- In2Mo4Si5 in Ibam: ML-DFT-r2SCAN interband part of Im ε(ω) at a photon energy of 5 eV 16.8
- Sc3HfCo8 intermetallic in R3m: ML-DFT-r2SCAN v_t 1.95 km/s